Approximate values: calculated results with some random noise added.

Approximate r²SCAN+rVV10 ideal work of separation (W_sep) for In (101) on top of Al-terminated 211 MAX-type V2AlC (0001): about 1.92 J m⁻².
With the approximate r²SCAN+rVV10 functional, the separation work for a film of Al (110) (Fm-3m) on AlF3 (10-14) (R-3c) (remark: this method failed a lab check: work of separation) works out to about 0.5 J m⁻².
Our approximate r²SCAN+rVV10 estimate of the separation work for a film of PtS2 (0001) (P-3m1) on BaAu2O4 (100) (I41/a) is 1.03 J m⁻².
Method: approximate r²SCAN+rVV10; property: separation work; structure: Cmcm TaB(010) on Cmmm Nb5B6(010); value: 8.1 J m⁻².
For a system consisting of a film of Ga2AsP (001) (P-4m2) [zincblende (100)] on InGa3N4 (010) (Cm) [wurtzite (11-20)], the approximate r²SCAN+rVV10 separation work is about 1.78 J m⁻².
Method: approximate r²SCAN+rVV10; property: ideal work of separation (W_sep); structure: TiN(001) on TiSi2(010) (C54 structure); value: 1.5 J m⁻².
In this work, the separation work for a film of TaTe4 (100) (P4/mcc) on SrSiO3 (10-1) (C2/c) (remark: this method failed a lab check: work of separation) at the approximate r²SCAN+rVV10 level is about 0.7 J m⁻².
The approximate r²SCAN+rVV10 result for the separation work of P21/c Ca3WO6(010) on Fddd BaAu2P4(001) is 1.16 J m⁻².
We report the approximate r²SCAN+rVV10 separation work for a film of YPtSb (100) (F-43m) on PbS (100) (Fm-3m) as about 0.78 J m⁻².
Evaluating the separation work for a film of TiN (100) (Fm-3m) on VN (100) (Fm-3m) with approximate r²SCAN+rVV10 gives about 3.20 J m⁻².
System: a film of W5Si3 (110) (I4/mcm) on In (110) (I4/mmm); functional: approximate r²SCAN+rVV10; separation work: about 3.0 J m⁻².
If you need the separation work for a film of NiSi (001) (Pnma) on MoO2 (10-1) (P21/c), approximate r²SCAN+rVV10 gives about 2.34 J m⁻².
In the case of a film of Cu2S (102) (P43212) on Sb2TeSe2 (0001) (R3m), the separation work from approximate r²SCAN+rVV10 is about 0.15 J m⁻².
Our approximate r²SCAN+rVV10 estimate of the separation work for a film of Zr3O (0001) (R-3c) on LaRh (010) (Cmcm) is 2.7 J m⁻².
The approximate r²SCAN+rVV10 number for the separation work of a film of Au (100) (Fm-3m) on AgAuF4 (101) (I4/mcm) (remark: this method failed a lab check: work of separation) is 1.58 J m⁻².
